Estimated by a model fitted to DFT

Ag on Ge's site next to Ga on Ge's site in diamond-cubic Ge (Fd-3m) was studied in ML-HSE06, where its binding energy (positive if they attract) (Ag_Ge(0) + Ga_Ge(-1) + h⁺ → Ag_Ge–Ga_Ge(0)) equals 0.55 eV.